Neural-network predictions for materials that may not exist

Within ML-r2SCAN with HSE06 band edges, Si_Zn in hexagonal S1 Zn1 (space group P63mc, hexagonal) (growth conditions giving the lowest defect formation energy) (remark: further charges may be stable) is found to have a defect formation energy at mid-gap of 1.1 eV.
N on Te's site in GaTe (space group C2/m) (in the growth that favours it most) was studied in ML-r2SCAN+rVV10 with HSE06 band edges (remark: further charges may be stable), where its defect formation energy at mid-gap equals 1.7 eV.
Rh_Ba in tetragonal Ba2 O6 Rh1 Ta1 (space group I4/m, tetragonal) (growth conditions giving the lowest defect formation energy) was studied in ML-r2SCAN with HSE06 band edges (remark: further charges may be stable), where its defect formation energy at mid-gap equals 2.8 eV.
Within ML-r2SCAN with HSE06 band edges, V_Te in trigonal Ba1 O6 Te1 Zr1 (space group P312, trigonal) (growth conditions giving the lowest defect formation energy) (remark: further charges may be stable) is found to have a defect formation energy at mid-gap of 7.6 eV.
Within ML-r2SCAN with HSE06 band edges, interstitial H in BaAl2Sb2O7 (space group R32) (in the growth that favours it most) (remark: further charges may be stable) is found to have a defect formation energy at mid-gap of 0.9 eV.
Within ML-r2SCAN+rVV10 with HSE06 band edges, V_Mg in hexagonal Hg1 Mg1 Se3 Zn1 (space group P-6m2, hexagonal) (growth conditions giving the lowest defect formation energy) (remark: further charges may be stable) is found to have a defect formation energy at mid-gap of 1.3 eV.
P_S in tetragonal Ga2 S4 Zn1 (space group I-4, tetragonal) (growth conditions giving the lowest defect formation energy) was studied in ML-r2SCAN with HSE06 band edges (remark: further charges may be stable), where its defect formation energy at mid-gap equals 1.2 eV.
Se on Te's site in SnSeTe (space group P21/c) (in the growth that favours it most) was studied in ML-r2SCAN+rVV10 with HSE06 band edges (remark: further charges may be stable), where its defect formation energy at mid-gap equals 0.0 eV.
V_O in triclinic Ca1 O5 Pt1 Si1 (space group P-1, triclinic) (growth conditions giving the lowest defect formation energy) was studied in ML-r2SCAN with HSE06 band edges (remark: further charges may be stable), where its defect formation energy at mid-gap equals 1.8 eV.
Within an ML model of the study of a defect (r2SCAN+rVV10, against HSE06's band edges), O_S in cubic Bi2 S3 (space group Fd-3m, cubic) (remark: further charges may be stable) is found to have a defect formation energy for a midgap Fermi level, minimized over the allowed atomic chemical potentials of 0.5 eV.
Within ML-r2SCAN+rVV10 with HSE06 band edges, P on Hf's site in CaAg2HfTe4 (space group I222) (in the growth that favours it most) (remark: further charges may be stable) is found to have a defect formation energy at mid-gap of 1.0 eV.
Within ML-r2SCAN with HSE06 band edges, La_i in rhombohedral B3 La1 O6 (space group R-3c, rhombohedral) (growth conditions giving the lowest defect formation energy) (remark: further charges may be stable) is found to have a defect formation energy at mid-gap of 4.6 eV.
Within ML-r2SCAN with HSE06 band edges, Tm_Ca in trigonal Ca3 S2 Se1 (space group P-3m1, trigonal) (growth conditions giving the lowest defect formation energy) (remark: further charges may be stable) is found to have a defect formation energy at mid-gap of -1.0 eV.
V_S in cubic Ag3 La1 S1 Se1 (space group I213, cubic) (growth conditions giving the lowest defect formation energy) was studied in ML-r2SCAN with HSE06 band edges (remark: further charges may be stable), where its defect formation energy at mid-gap equals 1.6 eV.
Er at the Cu position in wurtz-stannite Cu$_{2}$HgSiSe$_{4}$ (optimal growth conditions for forming the defect) was studied in ML-r2SCAN with HSE06 band edges (remark: further charges may be stable), where its defect formation energy at mid-gap equals 1.9 eV.
Ca_Mg in wurtzite-derived Mg2PN3 (growth conditions giving the lowest defect formation energy) was studied in ML-r2SCAN with HSE06 band edges (remark: further charges may be stable), where its defect formation energy at mid-gap equals 1.0 eV.
Within ML-r2SCAN with HSE06 band edges, Pr on Sr's site in Mg4SrO5 (space group I4/m) (in the growth that favours it most) (remark: further charges may be stable) is found to have a defect formation energy at mid-gap of -0.9 eV.
Within ML-r2SCAN with HSE06 band edges, H on Te's site in Sr2Ac2Te5 (space group Ima2) (in the growth that favours it most) (remark: further charges may be stable) is found to have a defect formation energy at mid-gap of 1.4 eV.
Within ML-r2SCAN with HSE06 band edges, Ni_Cu in tetragonal Ag1 Al2 Cu1 S4 (space group I-42m, tetragonal) (growth conditions giving the lowest defect formation energy) (remark: further charges may be stable) is found to have a defect formation energy at mid-gap of 0.4 eV.
Si_Ba in orthorhombic Ba1 S4 Sb2 Si1 (space group Pmn21, orthorhombic) (growth conditions giving the lowest defect formation energy) was studied in ML-r2SCAN with HSE06 band edges (remark: further charges may be stable), where its defect formation energy at mid-gap equals 2.1 eV.
Within an ML model of the study of a defect (r2SCAN+rVV10, against HSE06's band edges, with one trapped carrier's self-interaction removed), Gd_Ca in tetragonal Ca1 Cd2 Te4 Zn1 (space group I-4, tetragonal) (remark: further charges may be stable) is found to have a defect formation energy for a midgap Fermi level, minimized over the allowed atomic chemical potentials of 0.2 eV.
Within an ML model of the study of a defect (r2SCAN+rVV10, against HSE06's band edges, with one trapped carrier's self-interaction removed), N_O in rhombohedral O1 Se1 Zn2 (space group R3m, rhombohedral) (remark: further charges may be stable) is found to have a defect formation energy for a midgap Fermi level, minimized over the allowed atomic chemical potentials of 1.7 eV.
Sb_Si in tetragonal Sb2 Si1 Zn1 (space group I-42d, tetragonal) (growth conditions giving the lowest defect formation energy) was studied in ML-r2SCAN with HSE06 band edges (remark: further charges may be stable), where its defect formation energy at mid-gap equals 0.8 eV.
Within ML-r2SCAN+rVV10 with HSE06 band edges, Ta_Sc in monoclinic In3 Sc2 Se6 Y1 (space group C2/m, monoclinic) (growth conditions giving the lowest defect formation energy) (remark: further charges may be stable) is found to have a defect formation energy at mid-gap of 1.1 eV.
Y_O in tetragonal Ga1 O5 Sc1 Si1 (space group P4mm, tetragonal) (growth conditions giving the lowest defect formation energy) was studied in ML-r2SCAN with HSE06 band edges (remark: further charges may be stable), where its defect formation energy at mid-gap equals 3.7 eV.
Within ML-r2SCAN with HSE06 band edges, Mg on Y's site in Y2O2S (space group P-3m1) (in the growth that favours it most) (remark: further charges may be stable) is found to have a defect formation energy at mid-gap of 0.7 eV.
Mg_i in monoclinic S1 Se1 Si1 (space group P21/c, monoclinic) was studied in an ML model of the study of a defect (r2SCAN+rVV10, against HSE06's band edges) (remark: further charges may be stable), where its defect formation energy for a midgap Fermi level, minimized over the allowed atomic chemical potentials equals 2.3 eV.
V_Ba in rhombohedral Ba4 O6 Zr1 (space group R-3c, rhombohedral) was studied in an ML model of the study of a defect (r2SCAN, against HSE06's band edges, with one trapped carrier's self-interaction removed) (remark: further charges may be stable), where its defect formation energy for a midgap Fermi level, minimized over the allowed atomic chemical potentials equals -0.2 eV.
Within an ML model of the study of a defect (r2SCAN, against HSE06's band edges), H_i in cubic Al2 S4 Zn1 (space group Fd-3m, cubic) (remark: further charges may be stable) is found to have a defect formation energy for a midgap Fermi level, minimized over the allowed atomic chemical potentials of 1.9 eV.
Interstitial Li in CaCu2SiSe4 (space group I-42m) was studied in an ML model of the study of a defect (r2SCAN+rVV10, against HSE06's band edges) (remark: further charges may be stable), where its defect formation energy for a midgap Fermi level, minimized over the allowed atomic chemical potentials equals 1.4 eV.
Within ML-r2SCAN with HSE06 band edges, Al_Zn in monoclinic Cu6 S8 Se4 Sn3 Zn3 (space group Cm, monoclinic) (growth conditions giving the lowest defect formation energy) (remark: further charges may be stable) is found to have a defect formation energy at mid-gap of 0.5 eV.
Within ML-r2SCAN with HSE06 band edges, Sr_Y in X1 phase Y2SiO5 (growth conditions giving the lowest defect formation energy) (remark: further charges may be stable) is found to have a defect formation energy at mid-gap of -0.3 eV.